Estimates, from a fitted model

# ML-estimated direct bandgap [eV]; ML-estimated Debye temperature Θ_D [K]; ML-estimated volume per atom V₀ [Å³]; ML-estimated enthalpy of formation from the elements [eV/atom]
PrEr2ClO4 is 5.94, 326, 16.4, -3.71
RbLu2H2N3 is 2.91, 280, 14.1, -1.09
Cu0.71Ag0.29In5S8 is 1.68, 253, 23, -0.69
GaP0.95Bi0.05 is 2.06, 412, 21, -0.48
Fe4Se3Te is 0.82, 201, 20, -0.31
CoSbMo2O8 is 2.34, 331, 13.4, -1.76
BaHoAgRuO5 is 1.38, 322, 14.1, -2.27
Sr5HfO7 is 5.44, 404, 16.2, -3.31
Ga6S7 is 3.01, 260, 22, -1.03
Pmn21 Na3VSe4 is 1.66, 168, 26, -0.99
Pm-3m Ba0.17Sr0.83TiO3 is 3.66, 515, 12.1, -3.46
GeO0.6Se0.4 is 1.80, 246, 19.3, -0.86
Cd3Cl2Te2 is 3.00, 150, 29, -0.82
Fm-3m Cd2Si is 1.14, 271, 22, 0.03
Pb0.93Zn0.07CrO3 is 1.69, 306, 13.0, -1.80
BaTmCuS3 is 2.53, 272, 23, -1.95
Ba3GdAlO6 is 5.07, 339, 16.6, -3.32
Cs2AgBiBr3.5I2.5 is 2.33, 127, 39, -1.15
ZnIn2Se2.4S1.6 is 2.23, 218, 26, -0.77
Hg2N7 is 3.46, 156, 16.1, 0.80
LaAl2Fe2P3O15 is 3.08, 570, 11.7, -2.77
CoAg4S4 is 1.09, 192, 19.5, -0.22
CoSi3P2.55Sb0.45 is 1.37, 555, 16.2, -0.35
Fe0.36Ga1.64Se3 is 1.71, 238, 24, -0.70
Y0.95Sc0.05N is 1.49, 597, 14.4, -1.95
Cmcm ErZnAgSe3 is 2.27, 210, 23, -1.17
KFe2ClO3 is 2.52, 300, 17.1, -1.73
Co(GeAs)3 is 0.58, 342, 18.6, -0.16
Cd3Se2Cl2 is 3.20, 172, 26, -0.94
SnO1.8S0.2 is 3.40, 435, 13.1, -1.82
BaCsPS4 is 3.86, 180, 29, -1.46
VH5 is 3.19, 457, 7.5, 0.07